Machine-learning estimates, not calculations

P63/mmc ZrNi3(0001) on Fm-3m ScSe(100)
functional: surrogate r2SCAN+rVV10
ideal work of separation: 1.98 J m⁻²

P-6m2 WC(10-11) on Fddd TiGe2(111)
functional: surrogate r2SCAN+rVV10
ideal work of separation: 3.27 J m⁻²

film of cubic NdSe (100) on rhombohedral InF$_{3}$ (11-20)
functional: surrogate r2SCAN+rVV10
remark: this method failed a lab check: work of separation
ideal work of separation: 2.48 J m⁻²

film of cubic Ag (100) on cubic Gd$_{2}$Ti$_{2}$O$_{7}$ (100)
functional: surrogate r2SCAN+rVV10
remark: this method failed a lab check: work of separation
ideal work of separation: 0.51 J m⁻²

film of orthorhombic Na$_{2}$PtO$_{2}$ (001) on tetragonal ZnSnSb$_{2}$ (101)
functional: surrogate r2SCAN+rVV10
ideal work of separation: 0.66 J m⁻²

film of cubic HfRu (110) on orthorhombic MoGe$_{2}$ (001)
functional: surrogate r2SCAN+rVV10
ideal work of separation: 3.8 J m⁻²

film of tetragonal Pt$_{2}$Si (101) on cubic TiRu (100)
functional: surrogate r2SCAN+rVV10
ideal work of separation: 4.12 J m⁻²

film of cubic TaIr$_{3}$ (100) on rhombohedral KLaS$_{2}$ (10-14)
functional: surrogate r2SCAN+rVV10
remark: this method failed a lab check: work of separation
ideal work of separation: 1.67 J m⁻²

film of cubic Ta (110) on cubic CaSe (100)
functional: surrogate r2SCAN+rVV10
remark: this method failed a lab check: work of separation
ideal work of separation: 1.12 J m⁻²

film of cubic GaP (100) on orthorhombic Sr$_{3}$As$_{4}$ (010)
functional: surrogate r2SCAN+rVV10
ideal work of separation: 0.96 J m⁻²

film of cubic SrPd$_{2}$ (110) on trigonal Pr$_{2}$O$_{2}$Se (01-11)
functional: surrogate r2SCAN+rVV10
remark: this method failed a lab check: work of separation
ideal work of separation: 1.27 J m⁻²

film of tetragonal Pd$_{4}$S (100) on trigonal SrMg$_{2}$As$_{2}$ (0001)
functional: surrogate r2SCAN+rVV10
remark: this method failed a lab check: work of separation
ideal work of separation: 2.12 J m⁻²